At the ML model of a dielectric-dependent hybrid+SOC level, the Ba0.5Ca0.5Sn0.5Ti0.5O3–Na0.5K0.5SbO3 heterointerface, (001) orientation, at the in-plane lattice constant of PbTiO3 (remark: this method failed a lab check) shows an electron barrier from the first layer into the second of -3.23 eV.

According to ML-DFT-HSE06, La5TeH9O15 in No. 62 has an electronic permittivity of 3.31.

At the ML-DFT-r2SCAN level, Ba2Zn3SbSn4 in No. 6 shows a plasma frequency of 4.30 eV.

According to ML-r2SCAN+rVV10, the (110) surface of PaRu2Ge in Fm-3m has a work function of 3.59 eV.